Surrogate-model predictions

Formula & Method & Remark & Ideal work of separation [J/m2] \\
\hline
Pm-3m ErMg(110)/P6_3mc AlN(10-10) junction & ML-predicted r2SCAN+rVV10 & this method failed a lab check: work of separation & 2.38 \\
I-4 Cu2ZnSnSe4(001)/P-3m1 MgBe2N2(0001) junction & ML-predicted r2SCAN+rVV10 & - & 0.57 \\
I4/mmm TaNi2(110)/Fm-3m NaI(100) junction & ML-predicted r2SCAN+rVV10 & this method failed a lab check: work of separation & 0.57 \\
P6/mmm YGa2(0001)/Fm-3m Rb2PbCl6(110) junction & ML-predicted r2SCAN+rVV10 & this method failed a lab check: work of separation & 3.29 \\
F-43m ScPtSb(110)/Pm-3m SrTiO3(110) junction & ML-predicted r2SCAN+rVV10 & - & 1.22 \\
P6/mmm TaB2(0001)/I4_1/a CaWO4(101) junction & ML-predicted r2SCAN+rVV10 & this method failed a lab check: work of separation & 0.95 \\
Pt(001) on top of Ta-terminated TaN(0001) (ε-TaN structure) & ML-predicted r2SCAN+rVV10 & this method has passed no lab check, and failed one on pairs that react & 6.44 \\
Pnma Cd2GeAs4(001)/R-3m BaTiF6(01-12) junction & ML-predicted r2SCAN+rVV10 & - & 0.25 \\